Machine-learning estimates, not calculations

Calculations on a complex of an As atom occupying an In site and a Si_Ga substitution in crystalline InGaZnO4, with Ga and Zn ordered in rows with ML-estimated HSE06 (remark: shallow levels aren't counted) yield a ε(+3/+1) above the valence band maximum of 2.23 eV.

With ML-estimated HSE06, we obtain for a Sr atom occupying an Al site paired with an extra, interstitial O atom in wurtzite AlN (remark: shallow levels aren't counted) a thermodynamic -1/-3 level above the valence band of 3.65 eV.

Calculations on a nearest-neighbor pair of a vacancy on the hafnium site and beryllium in place of one hafnium atom in monoclinic HfO2 with estimated HSE06 yield a binding energy associated with Be_Hf(-2) + v_Hf(-4) → Be_Hf–v_Hf(-6) of -0.92 eV.

Calculations on a nearest-neighbor pair of Y in place of one Si atom and N at an O site in orthorhombic Si2N2O with ML-estimated HSE06 (remark: shallow levels aren't counted) yield a transition level below conduction band (-1/-2) of 3.11 eV.